Surrogate-model predictions for known or invented materials (not calculations)

ML-DFT-r2SCAN run on Mn2AsPO (P1, No. 1) finished: largest local spin moment inside an integration sphere = 3.53 Bohr magnetons
ML-DFT-r2SCAN run on TaMoMn4 (F-43m) finished: largest local spin moment inside an integration sphere = 2.85 Bohr magnetons
ML-r2SCAN+U run on CsMnYO3F3 (P2_1, No. 4) finished: largest local spin moment inside an integration sphere = 1.93 Bohr magnetons
ML-DFT-r2SCAN run on Y4ZrAlGa4Cu4 (P4/mmm, No. 123) finished: largest local spin moment inside an integration sphere = 0.27 Bohr magnetons
ML-DFT-r2SCAN run on MoMn4Pt (F-43m) finished: largest local spin moment inside an integration sphere = 2.90 Bohr magnetons
ML-DFT-r2SCAN run on VGaSbO (P4/nmm, No. 129) finished: largest local spin moment inside an integration sphere = 1.82 Bohr magnetons
ML-r2SCAN+rVV10 run on C12H40As2Mn3N8O8 (P-1, No. 2) finished: largest local spin moment inside an integration sphere = 4.14 Bohr magnetons
ML-r2SCAN+U run on FePtVO6 (P-31c) finished: largest local spin moment inside an integration sphere = 4.00 Bohr magnetons
ML-DFT-r2SCAN run on CoMn6Al6 (Imm2) finished: largest local spin moment inside an integration sphere = 3.27 Bohr magnetons
ML-DFT-r2SCAN run on Cu2MnPbSe3S (Cm, No. 8) finished: largest local spin moment inside an integration sphere = 3.94 Bohr magnetons
ML-DFT-r2SCAN run on CrPd4Au (Pmmm, No. 47) finished: largest local spin moment inside an integration sphere = 3.24 Bohr magnetons
ML-DFT-r2SCAN run on CrPd4Ag (Pmmm, No. 47) finished: largest local spin moment inside an integration sphere = 3.22 Bohr magnetons
ML-DFT-r2SCAN run on Ti4Fe4Si7 (I4/mmm, No. 139) finished: largest local spin moment inside an integration sphere = 1.57 Bohr magnetons
ML-DFT-r2SCAN run on LaCr6S8 (R-3, No. 148) finished: largest local spin moment inside an integration sphere = 2.86 Bohr magnetons
ML-DFT-r2SCAN run on NbMoNi4 (C2/m, No. 12) finished: largest local spin moment inside an integration sphere = 0.33 Bohr magnetons
ML-DFT-r2SCAN run on FePdPt4 (Pmmm, No. 47) finished: largest local spin moment inside an integration sphere = 3.43 Bohr magnetons